Machine-learning estimates, not calculations

1. cubic CoGa(110)/hexagonal HfB2(0001) interface: surrogate r2SCAN+rVV10 separation work 4.6 J/m²
2. Fm-3m LaSb(100) on Fm-3m VN(100): surrogate r2SCAN+rVV10 separation work 1.13 J/m²
3. orthorhombic Pd2B(101)/cubic Ba3SnO(110) interface: surrogate r2SCAN+rVV10 separation work 1.45 J/m²
4. cubic Na(100)/cubic CrN(100) interface: surrogate r2SCAN+rVV10 (remark: this method failed a lab check: work of separation) separation work 0.97 J/m²